Estimates for ideal, clean interfaces

Pd(111) on a NbC(001) substrate
functional: ML-r2SCAN+rVV10
remark: this method has passed no lab check, and failed one on pairs that react
work of separation: 3.2 J/m²